A fitted model's guesses (not simulated directly):

crystal & symmetry & system & theory & remark & result \\
\hline
GeSe₂ & P2₁/c & Ni at the Ge position, at the allowed chemical potentials that minimize its formation energy & ML-r²SCAN+rVV10 with HSE06 band edges & further charges may be stable & defect formation energy at mid-gap 1.47 eV \\
SmTaO₄ & C2/c & H interstitial defect, at the allowed chemical potentials that minimize its formation energy & ML-r²SCAN with HSE06 band edges & further charges may be stable & defect formation energy at mid-gap 0.93 eV \\
mullite-type Bi₂Al₄O₉ & - & Sn at the Bi position & an ML model of the study of a defect (r²SCAN, against HSE06's band edges) & further charges may be stable & defect formation energy (DFE) with E_F at the center of the band gap, under defect-favoring growth conditions 1.52 eV \\
Mg₂HgSrS₄ & Fmm2 & Mg-site vacancy, at the allowed chemical potentials that minimize its formation energy & ML-r²SCAN+rVV10 with HSE06 band edges & further charges may be stable & defect formation energy at mid-gap 1.71 eV \\
CsCuThSeS₂ & Cmcm & Cu-site vacancy, at the allowed chemical potentials that minimize its formation energy & ML-r²SCAN+rVV10 with HSE06 band edges & further charges may be stable & defect formation energy at mid-gap 0.06 eV \\
RhSnS & P2₁/c & F at the S position, at the allowed chemical potentials that minimize its formation energy & ML-r²SCAN with HSE06 band edges & further charges may be stable & defect formation energy at mid-gap 1.70 eV \\
Mg₃Te₂Se & Cc & Dy at the Mg position, at the allowed chemical potentials that minimize its formation energy & ML-r²SCAN+rVV10 with HSE06 band edges & further charges may be stable & defect formation energy at mid-gap 0.70 eV \\
Ba3AsCl3 & Pm-3m & Cl vacancy, in the growth that favours it most & ML-r²SCAN+rVV10 with HSE06 band edges & further charges may be stable & defect formation energy at mid-gap 0.32 eV \\